Rough figures, taken from calculations and perturbed at random

According to approximate HSE06, N on P's site next to O on P's site in zinc-blende InP in F-43m has a binding energy with the Fermi level at the valence band's top of -0.1 eV.
At the approximate HSE06 level, Sr on Hf's site next to Ti on Hf's site in monoclinic HfO2 in P21/c (remark: the host may rearrange around Sr_Hf–Ti_Hf(0); the host may rearrange around Sr_Hf(0)) shows a complex binding energy for total charge 0 of 0.66 eV.
According to approximate HSE06, the nearest-neighbour configuration of P on the Si sublattice and P occupying one Si site in 4H-SiC in P63mc has a binding energy in the neutral charge state of -0.22 eV.
At the approximate r2SCAN level, diffusion of interstitial vanadium in bixbyite scandium sesquioxide (q=+2, unpaired electrons: 3) shows a migration energy (E<sub>m</sub>) for three-dimensional transport of 2.33 eV.
At the approximate HSE06 level, the nearest-neighbour pair of In on the Si sublattice and the Co_i defect in diamond cubic Si in Fd-3m shows a binding energy (Fermi level at the conduction band's bottom) of 0.39 eV.
According to approximate DFT (r2SCAN), interstitial vanadium diffusion in fluorite-type calcium fluoride (3+ charge state, unpaired electrons: 2) (remark: r2SCAN's barrier changed by -0.44 eV from the smaller supercell to the larger, so it may not be converged in the cell's size) has a migration barrier in all three dimensions of 1.96 eV.
At the approximate r2SCAN level, Mg_i in charge state +2 in MoS2 (bulk 2H) shows a diffusion barrier (within the (0 0 1) plane) of 0.95 eV.
According to approximate HSE06, the Ca-on-Ga substitution adjacent to a vacancy left by a missing N atom in wurtzite GaN has a binding energy (positive if they attract) (Ca_Ga(0) + v_N(+2) → Ca_Ga–v_N(+2)) of 1.83 eV.